A fitted model's guesses for real and hypothetical materials (not simulated directly).

Calculations on Al2 C4 Mg1 Si3 [#160] (temperature: 300) with ML-r²SCAN yield an average lattice thermal conductivity κ_L at 300 K without isotope scattering (Boltzmann transport equation, r2SCAN) of 55 W m-1 K-1. Calculations on Al6 B6 Ca3 Cd4 O25 [#148] with ML-r²SCAN, quasi-harmonic to first order yield an average linear CTE at 300 K (r2SCAN) of 5 ppm/°C. With ML-r²SCAN, we obtain for Sn2YFe9 intermetallic [#166] a Drude plasma energy ħΩ_p of 3.3 eV. Calculations on amorphous La–Y–O (20.4 at.% La, 19.6 at.% Y and 60 at.% O) with ML-r²SCAN (remark: a learned potential made the glass) yield a low-frequency dielectric constant of 22. Calculations on GaInO3/4H-SiC with ML-r²SCAN with hybrid band edges (remark: a learned potential made the glass; this method failed a lab check) yield a conduction band offset (CBO, barrier for electrons) of -1.8 eV. Calculations on Li3InO3 [P-31c] with ML-HSE06 yield a static dielectric constant ε_0 of 11. With ML-r²SCAN, we obtain for Ba3 O9 Si2 Sn1 [#164] a hole mass of 2.1 mₑ. Calculations on amorphous In–Ga–Si–O (18.2 at.% In, 13.9 at.% Ga, 6.6 at.% Si and 61.3 at.% O) with ML-r²SCAN+rVV10 (remark: a learned potential made the glass) yield a tensile modulus of 101 GPa.